Calculated results with some random noise added

With approximate r²SCAN, we obtain for diffusion of interstitial platinum in rutile SnO2 (q = +2) a migration barrier along [0 0 1] of 1.62 eV. Calculations on Au migration by the interstitial mechanism in BN (space group P63/mmc) (hexagonal, charge -1) with approximate r²SCAN yield a barrier to migration along the (0 0 1) plane of 0.35 eV.